Surrogate-model predictions

When ScB2(10−11) covered by CoAl(110) is calculated with surrogate r²SCAN+rVV10 (remark: this method has passed no lab check, and failed one on pairs that react), the work of separation is 3.37 J/m².
We ran surrogate r²SCAN+rVV10 on tetragonal Ti5Se4(110) grown on rhombohedral Al2O3(01-12) (remark: this method failed a lab check: work of separation) and found that its work of separation is 0.88 J/m².
We ran surrogate r²SCAN+rVV10 on tetragonal YSi2(103) grown on tetragonal Sr3Ti2O7(001) (remark: this method failed a lab check: work of separation) and found that its work of separation is 0.89 J/m².
When cubic MgPd(110) grown on rhombohedral Sr2NI(10-14) is calculated with surrogate r²SCAN+rVV10 (remark: this method failed a lab check: work of separation), the work of separation is 0.95 J/m².